# A fitted model's guesses for known or invented materials

According to ML-DFT (r2SCAN), Cs2In2(Pt4O10)(PtO3)2 [P-1] has an optical polarizability of 29.6 Å³ per formula unit.